Estimates from a network trained on simulations for materials that may not exist (not first-principles results):

* rhombohedral K3Y3PaS8 (R-3m): ML-r2SCAN+rVV10 hole effective mass in the ab plane 15 m0
* 2H-AgAlO2: ML-DFT-r2SCAN hole effective mass in the ab plane 2.0 m0
* tetragonal HgBeAsF (P4/nmm): ML-DFT-r2SCAN hole effective mass in the ab plane 0.26 m0
* hexagonal CsHgF3 (P63/mmc): ML-DFT-r2SCAN hole effective mass in the ab plane 2.2 m0
* tetragonal ordered ZnSe0.8S0.2 (I-4m2): ML-r2SCAN+rVV10 hole effective mass in the ab plane 0.6 m0
* rhombohedral KTlIn2Cl8 (R-3): ML-r2SCAN+rVV10 hole effective mass in the ab plane 6 m0
* tetragonal Tl4Si5SnTe3 (I4/mcm): ML-r2SCAN+rVV10 hole effective mass in the ab plane 0.4 m0
* Na5AuSb2 (R-3m): ML-r2SCAN+rVV10 hole effective mass in the ab plane 0.7 m0
* trigonal In3PS3 (P3m1): ML-r2SCAN+rVV10 hole effective mass in the ab plane 1.3 m0
* AlCuSnO3 (P4/mmm): ML-DFT-r2SCAN hole effective mass in the ab plane 0.9 m0
* hexagonal KBaBO3 (P63/mmc): ML-DFT-r2SCAN hole effective mass in the ab plane 1.3 m0
* K2GeBr6 (P4/mnc): ML-r2SCAN+rVV10 hole effective mass in the ab plane 1.6 m0
* Na2AgAsO4 (I-42m): ML-DFT-r2SCAN hole effective mass in the ab plane 2.5 m0
* trigonal K3Ca2MgCl9 (P-3m1): ML-r2SCAN+rVV10 hole effective mass in the ab plane 3.1 m0
* rhombohedral K3NaCdCl6 (R-3c): ML-r2SCAN+rVV10 hole effective mass in the ab plane 7 m0
* tetragonal K2CsPSe4 (I-42m): ML-r2SCAN+rVV10 hole effective mass in the ab plane 2.0 m0
* tetragonal K3Mn2I2Cl5 (I4/mmm): ML-r2SCAN+U+rVV10 hole effective mass in the ab plane 4 m0
* rhombohedral Na2CoMn3O8 (R-3m): ML-r2SCAN+U hole effective mass in the ab plane 4 m0
* RbPaBi2O6 (R-3): ML-DFT-r2SCAN hole effective mass in the ab plane 1.8 m0
* tetragonal K2InGaSe4 (I-4): ML-r2SCAN+rVV10 hole effective mass in the ab plane 1.2 m0
* tetragonal C5H12As8O8 (I-4): ML-r2SCAN+rVV10 hole effective mass in the ab plane 6 m0
* tetragonal GdLuV2O8 (I-4m2): ML-DFT-r2SCAN hole effective mass in the ab plane 4 m0
* tetragonal AgInSnTe4 (I-4): ML-r2SCAN+rVV10 hole effective mass in the ab plane 0.5 m0
* hexagonal K5AgAs2 (P63/mmc): ML-DFT-r2SCAN hole effective mass in the ab plane 4 m0